These calculated values have been blurred a little, so none is exact

## o-hafnia (Pca2₁, #29), Sr incorporated on the Hf sublattice paired with the H interstitial (Sr_Hf–Hᵢ)
approximate HSE06 hybrid DFT results
association energy for Fermi level at the conduction band minimum (positive = bound): 0.03 eV